Estimated by a model fitted to DFT

The interstitial Zr atom in the +2 charge state in zinc-blende GaP was studied in surrogate r2SCAN, where its hopping barrier for long-range diffusion equals 1.59 eV.
Within ML-estimated HSE06, the Cd_In-F_i complex in InGaZnO4 in P2/m (an ordered alloy) is found to have a binding energy (positive if they attract) (Cd_In(0) + F_i(+1) → Cd_In–F_i(+1)) of 0.58 eV.
A nearest-neighbor pair of I substituting for N and a B_Si substitution in sinoite (Si2N2O) was studied in ML-estimated HSE06, where its binding energy for B_Si(-1) + I_N(0) → B_Si–I_N(-1) equals 1.12 eV.
Within ML-estimated HSE06, a nearest-neighbor pair of a Fe interstitial and an extra, interstitial C atom in rock-salt MgO is found to have a fixed-charge binding energy (q = -2) of 0.99 eV.
P on Si's site next to Sc on Si's site in beta-Si3N4 in P63/m was studied in ML-estimated HSE06, where its fixed-charge binding energy for P_Si(-3) + Sc_Si(-1) → P_Si–Sc_Si(-4) equals -0.98 eV.
The 1NN complex of the La_Al substitutional defect with Re occupying one Al site in zinc-blende AlAs was studied in ML-estimated HSE06 (remark: shallow levels aren't counted), where its transition level above valence band (0/-1) equals 1.95 eV.
Within ML-estimated HSE06, a single Si atom replacing In next to the F-on-P substitution in cubic InP in F-43m (remark: shallow levels aren't counted) is found to have a (+3/+1) level measured from the valence band maximum of 0.56 eV.
Within estimated HSE06, Fe on Zr's site next to In on Zr's site in monoclinic ZrO2 in P21/c is found to have an energy lowering upon pairing, Fe_Zr(+1) + In_Zr(0) → Fe_Zr–In_Zr(+1) of 0.4 eV.
Within estimated r2SCAN, O migration by the vacancy mechanism in SiC in F-43m (3C, on C's site, paired with a vacancy of C, charge -2) is found to have an energy barrier for diffusion (excluding formation) of 4.18 eV.
The 1NN complex of B at a site normally held by Hf with Y substituting for Hf in o-HfO2 in Pca21 was studied in estimated HSE06 (remark: shallow levels aren't counted), where its +1/0 level, VBM-referenced equals 0.69 eV.
A complex of Cd substituting for Hf and P on the Si site in hafnon, HfSiO4 was studied in surrogate HSE06 (remark: shallow levels aren't counted), where its -1/-3 level below the conduction band minimum equals 0.99 eV.
Within ML-HSE06, Hf substituting for Si beside a Be_Si substitution in quartz (SiO2) in P3221 is found to have a binding energy (Fermi level at the conduction band's bottom) of 0.25 eV.
Within surrogate HSE06, substitutional titanium on the gallium sublattice next to a titanium atom occupying a gallium site in monoclinic Ga2O3 (remark: shallow levels aren't counted) is found to have a E(+2/+1) − E_VBM of 3.11 eV.
Within ML-estimated r2SCAN, La_i(+3) in ZnSe (zinc-blende) is found to have a migration barrier of 1.31 eV.
A Cu_i interstitial beside substitutional nitrogen on the carbon sublattice in diamond was studied in surrogate HSE06, where its complex binding energy, N_C(-1) + Cu_i(0) → N_C–Cu_i(-1) equals 2.59 eV.
Within ML-HSE06, an extra, interstitial aluminum atom beside boron in place of one aluminum atom in wurtzite AlN in P63mc is found to have a binding energy (positive if they attract) (Fermi level at mid-gap) of 2.08 eV.
A copper interstitial beside substitutional oxygen on the aluminum sublattice in corundum (Al2O3) was studied in ML-predicted HSE06 (remark: shallow levels aren't counted), where its +1/0 thermodynamic level (from VBM) equals 3.21 eV.
Within ML-predicted HSE06, Ga occupying one As site adjacent to a single Ga atom replacing As in cubic BAs (remark: shallow levels aren't counted) is found to have a 0/-1 level, VBM-referenced of 0.5 eV.
Interstitial N next to interstitial N in germanium was studied in surrogate HSE06, where its binding energy, neutral complex from neutral partners equals 2.8 eV.
Within ML-estimated r2SCAN, zinc migration by the vacancy mechanism in NiSi2 in Fm-3m (fluorite-type, on Si's site, paired with a vacancy of Si) is found to have a migration barrier of 1.73 eV.
Within ML-estimated HSE06, N on Si's site next to interstitial Li in silicon is found to have a binding energy evaluated at the conduction band's bottom of 1.23 eV.
Within ML-predicted HSE06, a complex of a Si atom occupying a Ga site and substitutional Te on the As sublattice in ZB GaAs is found to have a binding energy, neutral complex from neutral partners of -0.25 eV.
Within ML-predicted HSE06, K on Ga's site next to P on N's site in wurtzite GaN is found to have a binding energy for all-neutral constituents of 0.78 eV.
Within surrogate HSE06, one Si atom in place of a host Ti atom paired with a single Si atom replacing Sr at nearest-neighbour distance in tetragonal SrTiO3 (remark: shallow levels aren't counted) is found to have a ε(+2/0) above the valence band maximum of 3.06 eV.
Within ML-HSE06, Sr on Ca's site next to interstitial Cr in fluorite CaF2 is found to have a binding energy for Sr_Ca(0) + Cr_i(+2) → Sr_Ca–Cr_i(+2) of 0.17 eV.
Within ML-HSE06, the first-neighbour pair formed by the Sc_Hf substitutional defect and the Zn_Hf substitutional defect in HfZrO4 in Pc (an ordered alloy) is found to have a stabilization energy of the pair in Sc_Hf(0) + Zn_Hf(0) → Sc_Hf–Zn_Hf(0) of 0.82 eV.
Ti-site Y with an adjacent Ti vacancy in TiN in Fm-3m (rock-salt) was studied in surrogate r2SCAN, where its rate-limiting migration barrier equals 4.14 eV.
Within ML-estimated HSE06, Ca on Sn's site next to Mo on Sn's site in rutile SnO2 is found to have a fixed-charge binding energy for Ca_Sn(-1) + Mo_Sn(+2) → Ca_Sn–Mo_Sn(+1) of 1.54 eV.
Within ML-r2SCAN, Be atom at an interstitial site in charge state +2 in WSe2 in P63/mmc (bulk 2H) is found to have a rate-limiting migration barrier of 0.84 eV.
Within ML-predicted r2SCAN, the Mn interstitial carrying total charge +3 in rutile TiO2 is found to have a kinetic barrier to long-range diffusion of 1.08 eV.
Within ML-HSE06, the C_Be-La_Be pair in wurtzite BeO (remark: shallow levels aren't counted) is found to have a location of ε(+1/-1) above the valence band edge of 6.49 eV.
C-site Bi with an adjacent C vacancy in rock-salt TaC was studied in estimated r2SCAN, where its long-range migration barrier equals 6.2 eV.